Machine-learning estimates, not calculations

We ran ML-estimated HSE on a Li interstitial defect neighboring F at the O position ($\mathrm{Li_{i}}$–$\mathrm{F_{O}}$) in m-HfO$_{2}$ and found that its E$_{bind}$ (($\mathrm{F_{O}}$–$\mathrm{Li_{i}}$)[2+] from $\mathrm{F_{O}}$[+] + $\mathrm{Li_{i}}$[+], energy released on pairing) is -0.19 eV.